Approximate values from a learned model for possibly hypothetical materials (not calculations)

ScMn4V2Cu2Ni9 in Pm by ML-r2SCAN => plasma frequency ωp 2.67 eV
SrAu3Ga2 in C2/m by ML-r2SCAN => estimated E_gap 0.00 eV
La3Zn5Ge3Au2 in P2/m by ML-r2SCAN => shear modulus 43.4 GPa
amorphous B66Si20Hf14 oxide by ML-r2SCAN with HSE06's shift (remark: a learned potential made the glass; this method failed a lab check) => estimated Eg (Tauc) 6.65 eV
amorphous Sn68Ge8S24 by ML-r2SCAN+rVV10 (remark: a learned potential made the glass) => mass per unit volume 5.37 g/cm³
1L-phosphorene in contact with PdBi2 by ML-r2SCAN+rVV10 => rigid work of separation 0.42 J m⁻²
film of Ti(0001) on ZrN(001) by ML-r2SCAN+rVV10 (remark: this method failed a lab check) => work of separation W_sep 3.30 J m⁻²
C5H4O4N2 in P21, 300 K by ML-r2SCAN => phonon thermal conductivity of the isotopically pure crystal 1.69 W/mK
amorphous As22Ge28Si14Te26Se10 by ML-r2SCAN+D3 (remark: a learned potential made the glass) => formation energy per atom (ΔEf) 0.03 eV per atom
AgZn2GaS4 (silver zinc gallium sulfide) in Pmn21, silver interstitial migration, ion charge: 1, path: the easiest by ML-r2SCAN on a learned potential's paths => activation energy for migration 0.19 eV
In0.25Ga0.75As0.625Sb0.375–Al0.625Ga0.375As0.625Sb0.375 heterointerface, strained to GaAs0.6875Sb0.3125 (001) by ML-HSE06+SOC (remark: this method failed a lab check) => band offset VBM(In0.25Ga0.75As0.625Sb0.375) − VBM(Al0.625Ga0.375As0.625Sb0.375) 0.38 eV
Ba-Ru-Zn compound BaRu2Zn5 in Immm by ML-r2SCAN => plasma frequency ωp 3.56 eV
Ta2MnV2Ru3 in P4/mmm by ML-r2SCAN => shear modulus 107 GPa
Sn4O(PO4)2 in P-1, (01-1) surface plane, from the bulk band edges by ML-r2SCAN+rVV10 => E_vac − E_VBM 5.81 eV
Na-Tl-Ga compound NaTlGa4 in Cmcm, (010) surface plane by ML-r2SCAN => adsorption energy E_ads of H at the r2SCAN level 0.15 eV
C2H6KBr4O4P in Fdd2 by ML-r2SCAN+rVV10 => hole eff. mass 11.5 m0